Machine-learning estimates, not calculations

monoclinic HfO2 (P21/c), one N atom in place of a host O atom immediately neighbouring substitutional N on the O site by ML-predicted HSE06 (remark: shallow levels aren't counted) -> transition level above valence band (+2/+1) 2.41 eV